Estimates only: a machine-learned model predicted what each named method would give, and no value below is a calculation or measurement. Some random noise has been added.

The binding energy (drop in energy from two distant neutral defects to one neutral pair) obtained with ML-estimated HSE06 for the first-neighbour pair formed by Si on the B sublattice and N on the As sublattice in zinc-blende BAs is 1.7 eV.
Modelling the first-neighbour pair formed by Br substituting for O and a single P atom replacing Zn in ZnO with ML-estimated HSE06, one finds that the binding energy (cost of moving the two defects far apart, all species neutral) is about -0.7 eV.
What does ML-estimated HSE06 give for the binding energy (drop in energy from two distant neutral defects to one neutral pair) of the H_C substitutional defect directly beside interstitial C in SiC (P63mc)? 5.2 eV.
[ML-estimated HSE06] The pair dissociation energy (energy needed to split the neutral pair into isolated neutral defects) for N on the O sublattice adjacent to an interstitial Zn atom in wurtzite BeO is 6.7 eV.
Question: For an interstitial S atom at an interface site in the amorphous Lu0.8Nb0.2O1.7/Ge(001) stack (remark: an idealized interface; a learned potential made the glass), what is the segregation energy per atom (most stable interface position minus a position inside the semiconductor) in ML-estimated r2SCAN? Answer: -2.15 eV.
With ML-estimated r2SCAN, the relaxed film-substrate work of separation for an overlayer of Cr(110) on rock salt-type TiN(110) with N impurities at 2.6e14 cm⁻² at the buried interface (remark: not checked against measurements) is 3.42 J/m2.
[ML-estimated HSE06] The neutral complex binding energy for C with a single Cu interstitial sitting right next to the Ru_C substitutional defect is about 4.1 eV.
ML-estimated HSE06 puts the defect-pair binding energy for the O_i defect paired with an extra Ni atom between lattice sites at nearest-neighbour distance in germanium (remark: all defects neutral) at about 0.8 eV.
The ML-estimated r2SCAN prediction for the relaxed film-substrate work of separation of Na(110) bonded to TaN(001) (rock salt structure) with 7.8e14 atoms/cm² of B in between (remark: not checked against measurements) is 1.4 J/m2.
ML-estimated HSE06 puts the neutral-pair binding energy (positive when the pair is more stable than its separate neutral parts) for the F interstitial paired with one Se atom in place of a host Si atom at nearest-neighbour distance in SiGe at 1.65 eV.
The interfacial work of separation (both surfaces relaxed, impurity retained by the one that binds it more strongly) for an overlayer of Sb(0001) on PdCoO2(01-12) (delafossite structure) with 5.8 Cl atoms per square nanometre at the buried interface (remark: this method has passed no lab check, and failed one on pairs that react), according to ML-estimated r2SCAN+rVV10, is 0.81 J/m².
In the case of an interface between ReSi (relaxed from COD 4124670) and SiGe(001) containing Be substituting for Si (remark: an idealized interface), the segregation energy (best interface site versus semiconductor bulk, negative values favour pile-up) from ML-estimated r2SCAN is -1.26 eV.
The ML-estimated HSE06 data give the binding energy (neutral pair relative to its separate neutral parts, positive if bound) for one Li atom in an interstitial position with an interstitial C atom as its nearest neighbour in Ge as 0.6 eV.
This section concerns the interface between NiAl(110) and HfSi2(101) (C49 structure) containing 14.0 Cr atoms per square nanometre (remark: this method has passed no lab check, and failed one on pairs that react), whose relaxed separation energy per unit area in ML-estimated r2SCAN+rVV10 is 3.5 J/m2.
We consider substitutional Ga on the Si site placed at the Sc5Si3-on-SiGe(001) interface (remark: an idealized interface), for which the ML-estimated r2SCAN interfacial segregation energy (energy at the preferred interface site, taking the semiconductor interior as zero) is about -0.6 eV.
Note that the ML-estimated HSE06 binding energy (energy released when two neutral defects form a neutral pair) for a single Ag atom replacing Cu immediately neighbouring the Co_i defect in Cu2O is 0.6 eV.
In ML-estimated r2SCAN, the relaxed work of separation (impurity left on the energetically preferred surface) associated with Mo(110) on Co-ended CoSi(111) (FeSi structure) with 12.1 atoms of S per square nanometre where the two meet (remark: not checked against measurements) is 1.0 J/m2.
